{"compound": "TiC(100)/monolayer ZrSe₂", "method": "ML-r2SCAN+rVV10", "work of adhesion W_adh for rigid separation [J/m²]": 0.54}
{"compound": "Sn(101)/monolayer ZrSe₃", "method": "ML-r2SCAN+rVV10", "work of adhesion W_adh for rigid separation [J/m²]": 0.73}
{"compound": "RuO₂(110)/monolayer SnO", "method": "ML-r2SCAN+rVV10", "work of adhesion W_adh for rigid separation [J/m²]": 1.58}
{"compound": "monolayer TiS3 on As(0001)", "method": "ML-r2SCAN+rVV10", "work of adhesion W_adh for rigid separation [J/m²]": 0.32}
{"compound": "Pb(111)/monolayer Sb₂Te₃", "method": "ML-r2SCAN+rVV10", "work of adhesion W_adh for rigid separation [J/m²]": 0.45}
{"compound": "TiSe₂/monolayer MoSSe (S side down)", "method": "ML-r2SCAN+rVV10", "work of adhesion W_adh for rigid separation [J/m²]": 0.28}
{"compound": "Bi(01-12)/monolayer PdS₂", "method": "ML-r2SCAN+rVV10", "work of adhesion W_adh for rigid separation [J/m²]": 0.37}
{"compound": "Ni(111)/monolayer MoSSe (S side down)", "method": "ML-r2SCAN+rVV10", "work of adhesion W_adh for rigid separation [J/m²]": 1.48}